Machine-learning estimates for possibly hypothetical materials.

According to ML-r2SCAN meta-GGA, neutral V_Ir in IrOs2Re [Cmcm] (Ir-rich growth conditions) has a formation energy E_f of 3.7 eV. At the ML-r2SCAN meta-GGA level, YAg2Si2 [I4/mmm] shows a room-temperature resistivity of 12 μΩ-cm. According to ML-r2SCAN meta-GGA, neutral V_Mg in AlAu6Mg8 [R-3] (Mg-rich growth conditions) has a formation energy E_f of 1.7 eV. At the ML-r2SCAN meta-GGA level, the (201) surface of Sc2Au2Al [P4/mbm] shows a work function of 3.8 eV. According to ML-r²SCAN+U, FeO6Ti2Zn [R3] has a hole effective mass of 24 m0. At the ML-HSE06 hybrid DFT level, Ti_Cd in Ag2CdO3SiTe [Cm] (remark: further charges may be stable) shows a trap level Et − Ev (0/−) of 1.3 eV. At the ML-r²SCAN+rVV10 with HSE06 band edges level, the KI(110)/MgTiO3(10-14) heterojunction shows a band offset VBM(film) − VBM(substrate) of 1.6 eV. According to ML-r²SCAN+U, BaCrO8V2 [P-3m1] has a heat of formation of -2.5 eV/atom. According to ML-r²SCAN+rVV10 with HSE06 band edges, Os(0001) on an YF3(001) substrate has an n-type Schottky barrier height of 4.5 eV. At the ML-r²SCAN with HSE06's shift level, silicon magnesium oxynitride glass (Mg/(Si+Mg) = 0.13, N/(N+O) = 0.5) (remark: a learned potential made the glass; this method failed a lab check) shows an estimated Tauc band gap of 5.1 eV. At the ML-r²SCAN+rVV10 level, P21/c Co2Al9(101) on P-6c2 BaTiSi3O9(0001) (remark: this method failed a lab check) shows a work of separation of 2.5 J/m². According to ML-r2SCAN meta-GGA, Cu2KSc3Se6 [C2/m] has a compression modulus of 53 GPa. According to ML-r2SCAN meta-GGA, HfLa2O5 [Pnma] (remark: without LO-TO splitting) has a highest Γ-point phonon frequency of 732 1/cm. At the ML-r²SCAN+rVV10 level, Br3IIn12Te16 [P-1] shows a heat of formation of -0.5 eV/atom. At the ML-HSE06 hybrid DFT level, CuLi3Rb2S2Se [C2/m] shows an ε_inf of 3.9. At the ML-HSE06 with spin–orbit coupling level, the Al0.5Ga0.5As/In0.4375Al0.125Ga0.4375P heterojunction, pseudomorphic on Al0.5625Ga0.4375As(110) (remark: this method failed a lab check) shows a band offset VBM(first layer) − VBM(second layer) of 0.3 eV.